Estimates from a network trained on simulations for real and hypothetical materials.

With ML-DFT (r2SCAN), we obtain for Ca7Y7CrN8 [P63mc] a shear modulus of 31 GPa.

With ML-DFT (r2SCAN), we obtain for AcPd2 [I41/amd] a shear modulus of 23 GPa.

Calculations on Na2O [R-3m] with ML-DFT (r2SCAN) yield a shear modulus of 25 GPa.

With ML-r2SCAN+rVV10, we obtain for CsRbSiTeS2 [C2/m] a shear modulus of 6 GPa.